Estimates for ideal, clean interfaces

According to ML-r2SCAN+rVV10, a Mo2C(010)/TbMg(100) stack has an ideal work of separation (W_sep) of 3.62 J/m^2.

At the ML-r2SCAN+rVV10 level, a Nb3Au(111)/TiGa3(112) stack shows an ideal work of separation (W_sep) of 3.37 J/m^2.

According to ML-r2SCAN+rVV10, a Cu2GeTe3(121)/CdAs2(110) stack (remark: this method failed a lab check: work of separation) has an ideal work of separation (W_sep) of 0.8 J/m^2.

According to ML-r2SCAN+rVV10, Pa-3 PdSb2(110) on I4/mmm Ca4As2O(001) (remark: this method failed a lab check: work of separation) has an ideal work of separation (W_sep) of 1.15 J/m^2.

According to ML-r2SCAN+rVV10, a NdPt2(100)/Zr2InN(0001) stack has an ideal work of separation (W_sep) of 3.73 J/m^2.

At the ML-r2SCAN+rVV10 level, a CuSe2(001)/hexagonal BN(0001) stack (remark: this method failed a lab check: work of separation) shows an ideal work of separation (W_sep) of 0.27 J/m^2.

At the ML-r2SCAN+rVV10 level, a Ni3Se2(10-11)/Ca2Sn(001) stack (remark: this method failed a lab check: work of separation) shows an ideal work of separation (W_sep) of 1.39 J/m^2.

According to ML-r2SCAN+rVV10, a ZnCO3(10-14)/PbCl2(001) stack has an ideal work of separation (W_sep) of 0.46 J/m^2.